# Properties predicted by machine learning for real and hypothetical materials

Q: What does ML-DFT (r2SCAN) give for Pr2Co5B2 (P63/mmc)?
A: The absorption cross section per unit volume of a small sphere in water from 400 to 700 nm is 12.8 μm²/μm³.

Task: estimate the ML-DFT (r2SCAN) result for As2 S3 (P21/c, no. 14) (T = 300 K).
Answer: percentage contribution of four-phonon processes to the scattering of heat-carrying phonons 9.4

Q: What does ML-DFT (r2SCAN) give for As9 Ba1 Ni2 (P6/mmm, no. 191)?
A: The maximum plasma energy ħω_p is 3.13 eV.

Task: estimate the ML-r2SCAN+rVV10 and r2SCAN result for anticotunnite Rb2S.
Answer: Fröhlich polaron constant α of conduction electrons 2.35

Q: What does ML-r2SCAN+U give for MnPdTaO6 (Pc)?
A: The elastic tensor component C11 is 269 GPa.

Task: estimate the ML-DFT (r2SCAN) result for As2 Ba1 Se5 Zn1 (P3221, no. 154).
Answer: ρ_calc 4.83 g/cm³

Q: What does ML-DFT (r2SCAN) give for Ba4 Ge3 La1 (Pmm2, no. 25)?
A: The ρλ is 90 ×10⁻¹⁶ Ω m².

Task: estimate the ML-DFT (r2SCAN) result for NiIrIn2 (P4/mmm).
Answer: spin polarization of the density of states at the Fermi level 0 %

Task: estimate the ML-DFT (r2SCAN) result for As1 C1 Nb3 (Cmcm, no. 63).
Answer: interband imaginary permittivity ε″ at 0.5 eV 71

Task: estimate the ML-DFT (r2SCAN) result for V4 W3 Zn1 (P4/mmm, no. 123).
Answer: elastic anisotropy index Aᵁ 0.177

Task: estimate the ML-r2SCAN+U result for Ti7AlZn5RuO20 (P-1).
Answer: Young's modulus of elasticity 171 GPa

Q: What does ML-DFT (r2SCAN) give for Ge7 Hf4 Zn1 (I-4m2, no. 119)?
A: The minimum plasma frequency is 2.01 eV.

Task: estimate the ML-r2SCAN+U result for Lu2 Ni2 S7 (Fd-3m, no. 227).
Answer: magnetization M 0.000 μB/atom

Q: What does ML-DFT (r2SCAN) give for Ga1 La3 Rh3 (Cmcm, no. 63)?
A: The electrical resistivity times electron mean free path (ρ·λ) for transport along the best axis is 15.7 ×10⁻¹⁶ Ω m².

Task: estimate the ML-r2SCAN+U result for F6 Ge1 Mn2 (P42/mnm, no. 136).
Answer: magnetization M 0.000 μB/atom

Q: What does ML-r2SCAN+rVV10 give for Bi1 K1 (P21/c, no. 14)?
A: The elastic anisotropy index Aᵁ is 1.06.